Estimates for ideal, clean interfaces

With surrogate r2SCAN+rVV10, we obtain for RuAl(111)/CaMg2Bi2(0001) (remark: this method failed a lab check: work of separation) a work of separation of 2.77 J/m².

Calculations on AlNbO4(001)/YCuS2(100) with surrogate r2SCAN+rVV10 yield a work of separation of 0.64 J/m².

Calculations on TbZn(100)/t-HfO2(100) with surrogate r2SCAN+rVV10 (remark: this method failed a lab check: work of separation) yield a work of separation of 2.25 J/m².

With surrogate r2SCAN+rVV10, we obtain for Pm-3m Cu3Au(100) on Fm-3m Co2MnAl(100) a work of separation of 3.54 J/m².

With surrogate r2SCAN+rVV10, we obtain for Y6WO12(10-11)/RbNdSe2(10-14) a work of separation of 1.22 J/m².

Calculations on TiAl3(101)/Zr5Te6(10-10) with surrogate r2SCAN+rVV10 yield a work of separation of 1.88 J/m².

Calculations on CrB4(100)/BaCO3(101) with surrogate r2SCAN+rVV10 (remark: this method failed a lab check: work of separation) yield a work of separation of 1.46 J/m².

With surrogate r2SCAN+rVV10, we obtain for Hf(10-10)/LaMg3(110) a work of separation of 2.39 J/m².